Q: What does ML-r2SCAN give for MnNiRuAg (#6)?
A: The formation energy from the elements is 0.1 eV atom⁻¹.

Q: What does ML-r2SCAN give for YPdGa3 (I-4m2)?
A: The formation energy from the elements is -0.7 eV atom⁻¹.

Q: What does ML-r2SCAN+rVV10 give for SrCuSbS₃ (#31)?
A: The formation energy from the elements is -1.0 eV atom⁻¹.

Task: estimate the ML-r2SCAN+rVV10 result for Na₃CrV₂Te₆ (#12).
Answer: formation energy from the elements -0.8 eV atom⁻¹